Mg2Zn12Cd2Te3Se10O3 (Pm) by ML-r²SCAN+rVV10 -> shear modulus 24.5 GPa